Estimates, from a fitted model

Columns: ML-estimated bulk modulus B [gigapascals]; ML-estimated formation enthalpy [eV atom⁻¹]
MgMnTi₂, 90, -0.08
Lu2N3, 168, -1.49
PtZrO₄, 235, -2.18
Ni2NW3 [P4132], 379, -0.18
K₀.₉₆Na₁.₀₄MgC₂O₆, 57, -2.14
Zr₃La₂As₆O₂₀F₈, 59, -2.66
Na₁.₉Cs₀.₁MoO₄, 47.1, -2.18
AsRh2, 197, -0.47
Sr₅B₃O₉H, 78, -2.99
AlRbGeO₄, 51, -2.61
YBa₄P₁₂, 43.1, -0.93
Rh₃V₄, 228, -0.29
Y0.5Na0.3Nd1.5O2.92 [C2/m], 122, -3.57
MgH, 43.4, -0.12
Al₂CoS₄, 67, -1.15
Ag2InC, 93, 0.48